Rough figures, taken from calculations and perturbed at random.

Density functional theory with approximate HSE06 puts the ΔE_seg (InP bulk → interface) for Ga- or In-site B at the In₀.₅Ga₀.₅As-on-InP(001) interface (1.43·10¹⁴ at./cm²) at -0.06 eV.
Next is Tl in place of Ge or Si at the interface of Ge on Si(111) (1.95×10¹⁴ per cm²), where approximate HSE06 puts the impurity energy at the interface relative to the Ge interior at about 0.05 eV.
In the case of substitutional Tl on Ge or Si sites at the Ge/Si₀.₂₅Ge₀.₇₅(001) interface (1.59·10¹⁴ at./cm²) (remark: the alloy is an ordered stand-in), the ΔE_seg (Si₀.₂₅Ge₀.₇₅ bulk → interface) from approximate r²SCAN is about -0.1 eV.
[approximate r²SCAN] The impurity energy at the interface relative to the Ge interior for Bi in place of Ge or Si at the interface of Si0.5Ge0.5 on Ge(001) (0.78×10¹⁴ per cm²) (remark: the alloy is an ordered stand-in) is about -0.06 eV.
Next is Br as an interstitial at the interface of Si0.75Ge0.25 on Si(110) (0.6×10¹⁴ per cm²) (remark: another sort of site lies lower; the alloy is an ordered stand-in), where approximate r²SCAN puts the impurity energy at the interface relative to the Si interior at about -0.1 eV.
For Cu as an interstitial at the interface of Ge on Si(001) (0.84×10¹⁴ per cm²) (remark: another sort of site lies lower), the impurity energy at the interface relative to the Si interior at the approximate r²SCAN level of theory is about 0.02 eV.
The ΔE_seg (In₀.₅Al₀.₅As bulk → interface) that approximate r²SCAN assigns to S substituting for As at the In₀.₅Al₀.₅As/In₀.₅Ga₀.₅As(001) heterointerface (1.44·10¹⁴ at./cm²) is -0.09 eV.
When Ga- or In-site Al at the In₀.₅Ga₀.₅P-on-GaAs(001) interface (1.56·10¹⁴ at./cm²) is treated with approximate r²SCAN, the ΔE_seg (GaAs bulk → interface) is about -0.08 eV.
With the approximate r²SCAN functional, the impurity energy at the interface relative to the Ge interior for Cu in an interfacial interstitial site of the Ge-on-Si₀.₂₅Ge₀.₇₅(001) heterostructure (0.79·10¹⁴ at./cm²) (remark: another sort of site lies lower; the alloy is an ordered stand-in) works out to about 0.0 eV.
For the ΔE_seg (Si₀.₅Ge₀.₅ bulk → interface) of interfacial Cu_i in Si₀.₅Ge₀.₅/Si(111) (1.95·10¹⁴ at./cm²) (remark: another sort of site lies lower; the alloy is an ordered stand-in), approximate r²SCAN yields -0.3 eV.
The approximate r²SCAN functional places the ΔE_seg (Si₀.₇₅Ge₀.₂₅ bulk → interface) for interfacial O_i in Si₀.₇₅Ge₀.₂₅/Si(001) (0.84·10¹⁴ at./cm²) (remark: the alloy is an ordered stand-in; a nearly equal site gives another shift) at about -0.04 eV.
The approximate r²SCAN value of the impurity energy at the interface relative to the Ge interior for tin occupying the germanium site at the interface of GaAs grown on (001)-oriented germanium (0.78·10¹⁴ at./cm²) is about -0.14 eV.
The approximate r²SCAN value of the ΔE_seg (InP bulk → interface) for Al- or In-site Fe at the In₀.₅Al₀.₅As-on-InP(001) interface (1.43·10¹⁴ at./cm²) is 0.0 eV.
Using approximate r²SCAN, we find that the ΔE_seg (In₀.₅Ga₀.₅P bulk → interface) for germanium incorporated on aluminum, gallium or indium sites at the interface between In₀.₅Al₀.₅P and the In₀.₅Ga₀.₅P(001) substrate (0.78·10¹⁴ at./cm²) is 0.06 eV.
With exchange and correlation described by approximate r²SCAN, the impurity energy at the interface relative to the Ge interior for S in place of Ge or Si at the interface of Ge on Si(001) (0.84×10¹⁴ per cm²) is -0.21 eV.
The approximate r²SCAN number for the impurity energy at the interface relative to the Ge interior of interfacial H_i in GaAs/Ge(001) (0.78·10¹⁴ at./cm²) (remark: another sort of site lies lower) is about -0.2 eV.
For Bi in place of As or P at the interface of In0.5Ga0.5As on InP(001) (1.43×10¹⁴ per cm²), approximate HSE06 gives the ΔE_seg (In₀.₅Ga₀.₅As bulk → interface) as 0.08 eV.
